# ML estimates (not first-principles results)

Formula, Symmetry, System, Functional, Remark, Result
Mg6Ga3IrPb3, Fm-3m, -, ML-r²SCAN, -, E_f -0.12 eV/atom
"junction between AlAs1−xPx (x = 0.4375) and In0.125Al0.125Ga0.75As, pseudomorphic on GaAs(001)", -, -, ML-HSE06 + SOC, this method failed a lab check, band offset CBM(In0.125Al0.125Ga0.75As) − CBM(AlAs0.5625P0.4375) 0.08 eV
ordered Mg0.25Zn0.5Cd0.25Se, P-3, -, ML-HSEsol, -, low-frequency dielectric constant 8.7
interface between NiP3 and GaP(110), -, -, ML-r²SCAN, -, interfacial energy γ 0.94 J/m²
monoclinic ZnSiO3(110) deposited on 4H SiC(11-20), -, -, ML-r2SCAN+rVV10 with HSE06 band edges, -, band offset VBM(ZnSiO3) − VBM(SiC) -2.29 eV
largely disordered HfPb on a-ZrO2, -, -, ML-r²SCAN, a learned potential made the glass; this method failed a lab check, "Φ_m,eff 3.59 eV"
Cu4Zn5Al, C2/m, "neutral aluminum-site vacancy (V_Al), Al-rich regime", ML-r²SCAN, -, ΔE_f 1.10 eV
Sr17O16(O2), P-6m2, -, ML-r²SCAN, -, E_f -2.84 eV/atom
amorphous Ti68Sr18Hf14 oxide, -, -, ML-r2SCAN+rVV10, a learned potential made the glass, density ρ 4.85 g/cm^3
FeAs4, C2221, S on As's site, ML-r2SCAN with HSE06 band edges, further charges may be stable, E(+/0) - E_VBM 1.31 eV
Sm2O2Te, I4/mmm, (101) surface, ML-r²SCAN, -, surface energy per unit area 0.92 J/m²
"junction between PbZrxSn1−xO3 (x = 0.25) and PbZrO3, pseudomorphic on LaInO3(001)", -, -, an ML model of a dielectric-dependent hybrid + SOC, this method failed a lab check, band offset VBM(PbZr0.25Sn0.75O3) − VBM(PbZrO3) -0.26 eV
"junction between BaxPb1−xZrO3 (x = 0.5) and Ba0.5Pb0.5Hf0.75Ge0.25O3, pseudomorphic on Sr0.5Pb0.5HfO3(001)", -, -, an ML model of a dielectric-dependent hybrid + SOC, this method failed a lab check, band offset VBM(Ba0.5Pb0.5ZrO3) − VBM(Ba0.5Pb0.5Hf0.75Ge0.25O3) 0.22 eV
La5Cu2Ag, I4/mcm, -, ML-r²SCAN, -, E_f -0.12 eV/atom
GaAg2BiAs4S8, Pmn21, -, ML-r2SCAN+rVV10, -, "lattice contribution to the thermal conductivity at room temperature (directional average, single isotope per element, r2SCAN + BTE) 0.67 W m⁻¹ K⁻¹"
monolayer PdS2 on Ir(100), -, -, ML-r2SCAN+rVV10, -, work of separation without relaxation 2.69 J/m²
In0.25Al0.25Ga0.5As/AlAs0.75Sb0.25 on AlAs0.375P0.625(001), -, -, ML-HSE06 + SOC, this method failed a lab check, band offset VBM(In0.25Al0.25Ga0.5As) − VBM(AlAs0.75Sb0.25) 0.02 eV
La2BiSnO6, P21/c, -, ML-r2SCAN+U, without LO-TO splitting, ω_max(Γ) 550 1/cm
amorphous Pb31Sn41Se28, -, -, ML-r²SCAN, a learned potential made the glass, low-frequency dielectric constant 33.7
RbPtGe2, Cmcm, (010) surface, ML-r²SCAN, -, E_vac − E_F 1.52 eV
Sb16AsTe15(010) surface, Pmmm, -, ML-r²SCAN, -, E_vac − E_F 4.30 eV
Y4Si3, I-43d, -, ML-HSE06, -, predicted band gap E_g 0.00 eV
scheelite-type HfGeO4(001) deposited on trigonal MgI2(0001), -, -, ML-r2SCAN+rVV10 with HSE06 band edges, -, band offset VBM(HfGeO4) − VBM(MgI2) -2.16 eV
In3Mo on amorphous HfO2, -, -, ML-r²SCAN, a learned potential made the glass; this method failed a lab check, "Φ_m,eff 3.98 eV"